{"compound": "K2PbS5", "space_group": "I4/mcm", "method": "ML-r2SCAN+rVV10", "K0 [GPa]": 26}